β-AlGaO3–β-(AlxGa1−x)2O3 (x = 0.75) heterointerface, pseudomorphic on β-Al0.5Ga1.5O3(−201) by an ML model of a dielectric-dependent hybrid with spin–orbit coupling (remark: this method failed a lab check) → valence band offset of β-AlGaO3 with respect to β-Al1.5Ga0.5O3 0.19 eV
PbTiO3/CaHf0.5Ti0.5O3 on SrSnO3(001) by an ML model of a dielectric-dependent hybrid with spin–orbit coupling (remark: this method failed a lab check) → valence band offset of PbTiO3 with respect to CaHf0.5Ti0.5O3 1.33 eV
YxBi1−xLuO3 (x = 0.5)–BaxPb1−xHfO3 (x = 0.5) heterointerface, pseudomorphic on LaScO3(001) by an ML model of a dielectric-dependent hybrid with spin–orbit coupling (remark: this method failed a lab check) → valence band offset of Y0.5Bi0.5LuO3 with respect to Ba0.5Pb0.5HfO3 0.66 eV
β-Al0.5Ga1.5O3/β-Al0.25In0.25Ga1.5O3 on β-Al1.25In0.25Ga0.5O3(−201) by an ML model of a dielectric-dependent hybrid with spin–orbit coupling (remark: this method failed a lab check) → valence band offset of β-Al0.5Ga1.5O3 with respect to β-Al0.25In0.25Ga1.5O3 -0.19 eV
Ba0.5Pb0.5Hf0.25Sn0.75O3–LaScO3 heterointerface, pseudomorphic on Ba0.5Pb0.5SnO3(001) by an ML model of a dielectric-dependent hybrid with spin–orbit coupling (remark: this method failed a lab check) → valence band offset of Ba0.5Pb0.5Hf0.25Sn0.75O3 with respect to LaScO3 0.04 eV
β-AlInxGa1−xO3 (x = 0.5)–β-AlInxGa1−xO3 (x = 0.25) heterointerface, pseudomorphic on β-Al0.75Ga1.25O3(001) by an ML model of a dielectric-dependent hybrid with spin–orbit coupling (remark: this method failed a lab check) → valence band offset of β-AlIn0.5Ga0.5O3 with respect to β-AlIn0.25Ga0.75O3 0.23 eV
β-(AlxIn1−x)2O3 (x = 0.75)–β-Ga2O3 heterointerface, pseudomorphic on β-Al1.25In0.5Ga0.25O3(010) by an ML model of a dielectric-dependent hybrid with spin–orbit coupling (remark: this method failed a lab check) → valence band offset of β-Al1.5In0.5O3 with respect to β-Ga2O3 -0.26 eV
PbSnO3–LaInO3 heterointerface, pseudomorphic on La0.5Y0.5Ga0.75In0.25O3(001) by an ML model of a dielectric-dependent hybrid with spin–orbit coupling (remark: this method failed a lab check) → valence band offset of PbSnO3 with respect to LaInO3 0.35 eV
SrxPb1−xSnO3 (x = 0.5)–YxBi1−xScO3 (x = 0.5) heterointerface, pseudomorphic on KTaO3(001) by an ML model of a dielectric-dependent hybrid with spin–orbit coupling (remark: this method failed a lab check) → valence band offset of Sr0.5Pb0.5SnO3 with respect to Y0.5Bi0.5ScO3 -0.42 eV
KSbO3/SrTiO3 on Sr0.5Pb0.5Zr0.5Hf0.5O3(001) by an ML model of a dielectric-dependent hybrid with spin–orbit coupling (remark: this method failed a lab check) → valence band offset of KSbO3 with respect to SrTiO3 -0.49 eV
LaxBi1−xInO3 (x = 0.5)–AgTaO3 heterointerface, pseudomorphic on SrZrO3(001) by an ML model of a dielectric-dependent hybrid with spin–orbit coupling (remark: this method failed a lab check) → valence band offset of La0.5Bi0.5InO3 with respect to AgTaO3 0.00 eV
β-Al0.25In0.25Ga1.5O3/β-In0.25Ga1.75O3 on β-Al0.25Ga1.75O3(010) by an ML model of a dielectric-dependent hybrid with spin–orbit coupling (remark: this method failed a lab check) → valence band offset of β-Al0.25In0.25Ga1.5O3 with respect to β-In0.25Ga1.75O3 0.05 eV
β-Al0.75In0.5Ga0.75O3/β-Al1.25Ga0.75O3 on β-Al1.5Ga0.5O3(−201) by an ML model of a dielectric-dependent hybrid with spin–orbit coupling (remark: this method failed a lab check) → valence band offset of β-Al0.75In0.5Ga0.75O3 with respect to β-Al1.25Ga0.75O3 0.69 eV
β-(InxGa1−x)2O3 (x = 0.125)–β-AlInxGa1−xO3 (x = 0.5) heterointerface, pseudomorphic on β-Al0.75In0.5Ga0.75O3(−201) by an ML model of a dielectric-dependent hybrid with spin–orbit coupling (remark: this method failed a lab check) → valence band offset of β-In0.25Ga1.75O3 with respect to β-AlIn0.5Ga0.5O3 -0.03 eV
β-(AlxGa1−x)2O3 (x = 0.625)–β-(AlxGa1−x)2O3 (x = 0.75) heterointerface, pseudomorphic on β-Al0.5In0.5GaO3(001) by an ML model of a dielectric-dependent hybrid with spin–orbit coupling (remark: this method failed a lab check) → valence band offset of β-Al1.25Ga0.75O3 with respect to β-Al1.5Ga0.5O3 0.11 eV
K0.5Na0.5Nb0.5Sb0.5O3–KTaO3 heterointerface, pseudomorphic on BiLuO3(001) by an ML model of a dielectric-dependent hybrid with spin–orbit coupling (remark: this method failed a lab check) → valence band offset of K0.5Na0.5Nb0.5Sb0.5O3 with respect to KTaO3 -0.18 eV
KTaxNb1−xO3 (x = 0.75)–BiAlxSc1−xO3 (x = 0.25) heterointerface, pseudomorphic on SrSnO3(001) by an ML model of a dielectric-dependent hybrid with spin–orbit coupling (remark: this method failed a lab check) → valence band offset of KTa0.75Nb0.25O3 with respect to BiAl0.25Sc0.75O3 -0.66 eV
SrHfxSn1−xO3 (x = 0.5)–SrxPb1−xSnO3 (x = 0.5) heterointerface, pseudomorphic on Ba0.5Pb0.5TiO3(001) by an ML model of a dielectric-dependent hybrid with spin–orbit coupling (remark: this method failed a lab check) → valence band offset of SrHf0.5Sn0.5O3 with respect to Sr0.5Pb0.5SnO3 -1.11 eV
PbZrxGe1−xO3 (x = 0.75)–BaSnxTi1−xO3 (x = 0.25) heterointerface, pseudomorphic on AgNbO3(001) by an ML model of a dielectric-dependent hybrid with spin–orbit coupling (remark: this method failed a lab check) → valence band offset of PbZr0.75Ge0.25O3 with respect to BaSn0.25Ti0.75O3 0.95 eV
KSbO3–BaZrxGe1−xO3 (x = 0.75) heterointerface, pseudomorphic on SrTiO3(001) by an ML model of a dielectric-dependent hybrid with spin–orbit coupling (remark: this method failed a lab check) → valence band offset of KSbO3 with respect to BaZr0.75Ge0.25O3 -0.36 eV
β-Al0.5In0.25Ga1.25O3/β-Al0.75In0.25GaO3 on β-Al0.25In0.25Ga1.5O3(001) by an ML model of a dielectric-dependent hybrid with spin–orbit coupling (remark: this method failed a lab check) → valence band offset of β-Al0.5In0.25Ga1.25O3 with respect to β-Al0.75In0.25GaO3 0.10 eV
Ca0.5Pb0.5HfO3/Ba0.5Ca0.5ZrO3 on PrScO3(001) by an ML model of a dielectric-dependent hybrid with spin–orbit coupling (remark: this method failed a lab check) → valence band offset of Ca0.5Pb0.5HfO3 with respect to Ba0.5Ca0.5ZrO3 1.53 eV
β-AlxIn1−xGaO3 (x = 0.75)–β-AlGaO3 heterointerface, pseudomorphic on β-Al1.25In0.5Ga0.25O3(−201) by an ML model of a dielectric-dependent hybrid with spin–orbit coupling (remark: this method failed a lab check) → valence band offset of β-Al0.75In0.25GaO3 with respect to β-AlGaO3 0.21 eV
PbTiO3–Sr0.5Pb0.5Sn0.75Ge0.25O3 heterointerface, pseudomorphic on BaSnO3(001) by an ML model of a dielectric-dependent hybrid with spin–orbit coupling (remark: this method failed a lab check) → valence band offset of PbTiO3 with respect to Sr0.5Pb0.5Sn0.75Ge0.25O3 0.66 eV
β-(AlxGa1−x)2O3 (x = 0.375)–β-Al0.25In0.5Ga1.25O3 heterointerface, pseudomorphic on β-Al1.25Ga0.75O3(010) by an ML model of a dielectric-dependent hybrid with spin–orbit coupling (remark: this method failed a lab check) → valence band offset of β-Al0.75Ga1.25O3 with respect to β-Al0.25In0.5Ga1.25O3 -0.21 eV
β-Al0.75In0.5Ga0.75O3/β-Al0.75Ga1.25O3 on β-Al0.75Ga1.25O3(001) by an ML model of a dielectric-dependent hybrid with spin–orbit coupling (remark: this method failed a lab check) → valence band offset of β-Al0.75In0.5Ga0.75O3 with respect to β-Al0.75Ga1.25O3 0.27 eV
β-Al0.25In0.25Ga1.5O3–β-(AlxGa1−x)2O3 (x = 0.375) heterointerface, pseudomorphic on β-Ga2O3(010) by an ML model of a dielectric-dependent hybrid with spin–orbit coupling (remark: this method failed a lab check) → valence band offset of β-Al0.25In0.25Ga1.5O3 with respect to β-Al0.75Ga1.25O3 -0.01 eV
β-(AlxGa1−x)2O3 (x = 0.75)–β-(AlxIn1−x)2O3 (x = 0.75) heterointerface, pseudomorphic on β-Al1.25Ga0.75O3(001) by an ML model of a dielectric-dependent hybrid with spin–orbit coupling (remark: this method failed a lab check) → valence band offset of β-Al1.5Ga0.5O3 with respect to β-Al1.5In0.5O3 -0.16 eV
BaxPb1−xHfO3 (x = 0.5)–BaxPb1−xSnO3 (x = 0.5) heterointerface, pseudomorphic on LaAl0.75Lu0.25O3(001) by an ML model of a dielectric-dependent hybrid with spin–orbit coupling (remark: this method failed a lab check) → valence band offset of Ba0.5Pb0.5HfO3 with respect to Ba0.5Pb0.5SnO3 0.60 eV
YInO3–CaSnO3 heterointerface, pseudomorphic on La0.5Y0.5AlO3(001) by an ML model of a dielectric-dependent hybrid with spin–orbit coupling (remark: this method failed a lab check) → valence band offset of YInO3 with respect to CaSnO3 1.13 eV
CaZrO3–NaxAg1−xTaO3 (x = 0.5) heterointerface, pseudomorphic on LaScO3(001) by an ML model of a dielectric-dependent hybrid with spin–orbit coupling (remark: this method failed a lab check) → valence band offset of CaZrO3 with respect to Na0.5Ag0.5TaO3 -0.88 eV
β-AlGaO3–β-AlInxGa1−xO3 (x = 0.25) heterointerface, pseudomorphic on β-AlIn0.5Ga0.5O3(010) by an ML model of a dielectric-dependent hybrid with spin–orbit coupling (remark: this method failed a lab check) → valence band offset of β-AlGaO3 with respect to β-AlIn0.25Ga0.75O3 0.09 eV